compound; theory; remark; Schottky barrier to the conduction band [eV]
tetragonal FeNi(001) on top of cubic GaSb(100), fit 4; ML-r²SCAN+rVV10 with HSE06 band edges; this method failed a lab check; 0.65
Pa-3 PdSb2(100) on Pna21 CdP2(100); ML-r²SCAN+rVV10 with HSE06 band edges; this method failed a lab check; 1.35
Pnnm Pd2B(110) on Pnna SnWO4(010); ML-r²SCAN+rVV10 with HSE06 band edges; this method failed a lab check; 0.30
cubic SrHg(100) on top of cubic MgAl2O4(110); ML-r²SCAN+rVV10 with HSE06 band edges; this method failed a lab check; 2.55